Estimated by a model fitted to DFT

Formula	Functional	Remark	Result
tetragonal Nb5Se4(110) deposited on cubic RbCl(110)	ML-predicted r2SCAN+rVV10	this method failed a lab check: work of separation	work per unit area to separate the interface into two free surfaces 0.33 J/m^2
WC-type ZrTe(11-20) deposited on β-ZrMo2O8(20-1)	ML-predicted r2SCAN+rVV10	this method failed a lab check: work of separation	work per unit area to separate the interface into two free surfaces 1.83 J/m^2
tetragonal BaTiO3(110) deposited on perovskite CaSnO3(001)	ML-predicted r2SCAN+rVV10	-	work per unit area to separate the interface into two free surfaces 2.75 J/m^2
Pnma ZrGe(110) on P63/mcm Zr5Ge3(10-10)	ML-predicted r2SCAN+rVV10	-	work per unit area to separate the interface into two free surfaces 3.77 J/m^2
Fm-3m ScSb(100) on F-43m GaSb(110)	ML-predicted r2SCAN+rVV10	this method failed a lab check: work of separation	work per unit area to separate the interface into two free surfaces 0.72 J/m^2
hexagonal Ti(0001) deposited on hexagonal TaSi2(10-11)	ML-predicted r2SCAN+rVV10	-	work per unit area to separate the interface into two free surfaces 4.57 J/m^2
cubic HfRu(100) deposited on tetragonal Cu2CdSiTe4(001)	ML-predicted r2SCAN+rVV10	this method failed a lab check: work of separation	work per unit area to separate the interface into two free surfaces 2.48 J/m^2
orthorhombic BaCeO3(010) deposited on cubic PbTiO3(100)	ML-predicted r2SCAN+rVV10	-	work per unit area to separate the interface into two free surfaces 1.52 J/m^2
tetragonal Nb5Se4(110) deposited on tetragonal MoSi2(001)	ML-predicted r2SCAN+rVV10	-	work per unit area to separate the interface into two free surfaces 1.64 J/m^2
orthorhombic NbB(010) deposited on orthorhombic FeAl6(001)	ML-predicted r2SCAN+rVV10	-	work per unit area to separate the interface into two free surfaces 4.13 J/m^2
P-6m2 LiPd(10-10) on I4/mcm Ta2Si(101)	ML-predicted r2SCAN+rVV10	-	work per unit area to separate the interface into two free surfaces 3.77 J/m^2
tetragonal TiAl(101) deposited on cubic AlAs(110)	ML-predicted r2SCAN+rVV10	this method failed a lab check: work of separation	work per unit area to separate the interface into two free surfaces 1.86 J/m^2
cubic CaS(100) deposited on orthorhombic SrHfO3(010)	ML-predicted r2SCAN+rVV10	-	work per unit area to separate the interface into two free surfaces 1.76 J/m^2
trigonal BaMg2As2(10-11) deposited on hexagonal InN(10-10)	ML-predicted r2SCAN+rVV10	-	work per unit area to separate the interface into two free surfaces 1.17 J/m^2
tetragonal FePd(101) deposited on zircon-type NbBO4(110)	ML-predicted r2SCAN+rVV10	this method failed a lab check: work of separation	work per unit area to separate the interface into two free surfaces 1.73 J/m^2
tetragonal Mo3B2(201) deposited on cubic LaPd3(100)	ML-predicted r2SCAN+rVV10	-	work per unit area to separate the interface into two free surfaces 3.76 J/m^2
tetragonal Mo2B(001) deposited on tetragonal SrWO4(001)	ML-predicted r2SCAN+rVV10	this method failed a lab check: work of separation	work per unit area to separate the interface into two free surfaces 1.61 J/m^2
R-3m Ti8C5(01-12) on I41/amd LuPO4(110)	ML-predicted r2SCAN+rVV10	this method failed a lab check: work of separation	work per unit area to separate the interface into two free surfaces 1.13 J/m^2
A15 Nb3Au(110) deposited on orthorhombic Ge2ON2(110)	ML-predicted r2SCAN+rVV10	this method failed a lab check: work of separation	work per unit area to separate the interface into two free surfaces 3.49 J/m^2
Pt3Sn(111)/GaN(10−10) (wurtzite structure)	ML-predicted r2SCAN+rVV10	this method failed its lab check	reversible work per unit area to separate the interface into two free surfaces 1.96 J/m^2
rhombohedral Ba3Nb2O8(0001) deposited on rhombohedral Al4C3(0001)	ML-predicted r2SCAN+rVV10	-	work per unit area to separate the interface into two free surfaces 0.43 J/m^2
Fm-3m YH2(111) on P21/c Co2Al9(101)	ML-predicted r2SCAN+rVV10	-	work per unit area to separate the interface into two free surfaces 1.87 J/m^2
monoclinic Sr2B2O5(001) deposited on rhombohedral KLaO2(10-14)	ML-predicted r2SCAN+rVV10	-	work per unit area to separate the interface into two free surfaces 0.93 J/m^2
CsCl-type PrHg(110) deposited on trigonal SiO2(10-10)	ML-predicted r2SCAN+rVV10	this method failed a lab check: work of separation	work per unit area to separate the interface into two free surfaces 2.77 J/m^2
hexagonal Pm(0001) deposited on cubic HfRu(110)	ML-predicted r2SCAN+rVV10	-	work per unit area to separate the interface into two free surfaces 3.18 J/m^2
cubic CsBr(110) deposited on tetragonal CuAlS2(110)	ML-predicted r2SCAN+rVV10	-	work per unit area to separate the interface into two free surfaces 0.45 J/m^2
Y(0001)/YTaO4(−111) (M′-fergusonite structure)	ML-predicted r2SCAN+rVV10	this method failed a lab check: a work of adhesion's change between two substrates	reversible work per unit area to separate the interface into two free surfaces 1.87 J/m^2
oP10-CrB4(001) deposited on hexagonal Ru(0001)	ML-predicted r2SCAN+rVV10	-	work per unit area to separate the interface into two free surfaces 5.34 J/m^2
hexagonal WN(0001) deposited on tetragonal CuBSe2(110)	ML-predicted r2SCAN+rVV10	this method failed a lab check: work of separation	work per unit area to separate the interface into two free surfaces 3.04 J/m^2
I4/mcm CuAl2(211) on F-43m ScNiBi(110)	ML-predicted r2SCAN+rVV10	this method failed a lab check: work of separation	work per unit area to separate the interface into two free surfaces 2.04 J/m^2
bcc Mo(110) deposited on rhombohedral NaInS2(10-14)	ML-predicted r2SCAN+rVV10	this method failed a lab check: work of separation	work per unit area to separate the interface into two free surfaces 1.99 J/m^2
hexagonal ScB2(10-11) deposited on hexagonal Ru7B3(10-10)	ML-predicted r2SCAN+rVV10	-	work per unit area to separate the interface into two free surfaces 4.32 J/m^2